# Neural-network predictions for known or invented materials

Ag2F2SSeSr2 (P4mm, No. 99) by ML-r2SCAN => electron polaron effective mass 0.49 m₀
KNaBeF4 (P63) by ML-r2SCAN => electron polaron effective mass 2.17 m₀
BaSrAl2H10 (P1) by ML-r2SCAN => electron polaron effective mass 1.47 m₀
Zn8Te7S (F-43m) by ML-r2SCAN+rVV10 and r2SCAN => electron polaron effective mass 0.126 m₀
Li3VSSe3 (Cm) by ML-r2SCAN => electron polaron effective mass 3.44 m₀
trirutile-type lithium hexafluorogermanate by ML-r2SCAN => electron polaron effective mass 2.29 m₀
Ca2LiO6Re (Fm-3m, No. 225) by ML-r2SCAN => electron polaron effective mass 2.83 m₀
BeCoO2 (P-1, No. 2) by ML-r2SCAN+U => electron polaron effective mass 5.6 m₀